A fitted model's guesses for possibly hypothetical materials:

When Hf₃Mn on an a-HfO₂ substrate, interfacial oxygen 2 nm⁻² is calculated with ML-r²SCAN (remark: a learned potential made the glass), the unrelaxed work of separation is 3.82 J/m².

We ran ML-r2SCAN+rVV10 on Sr2GaSiP (space group P21/m) and found that its bulk modulus is 40.9 GPa.

When C₇H₁₅NO₅ (space group No. 4) is calculated with ML-r2SCAN+rVV10, the mean electron mass is 6.3 electron masses.

We ran ML-r2SCAN with HSE06's shift on amorphous Ge₀.₁₁As₀.₁₄Te₀.₁₈Se₀.₅₇ (remark: a learned potential made the glass; this method failed a lab check) and found that its estimated Tauc gap is 1.29 eV.

When the PbS(100)/LaCrO₃(100) heterojunction is calculated with ML-r2SCAN+rVV10 with HSE06 band edges, the valence offset (film less substrate) is 1.78 eV.

When BaO(100) grown on BaTiF₆(01-12) is calculated with ML-r2SCAN+rVV10 (remark: this method failed a lab check), the work of separation is 0.41 J/m².

We ran ML-r²SCAN on P and Sb on each other's sites in SbP2O7 (space group P21/c) (charge: 0) and found that its energy to exchange two nearby atoms is 2.98 eV.

When the AlGaAs (Al content 6.25%)–GaAsSb (Sb content 31.25%) heterointerface, strained to GaAs (001) is calculated with ML-HSE06 with spin–orbit coupling (remark: this method failed a lab check), the electron barrier from the first layer into the second is 0.04 eV.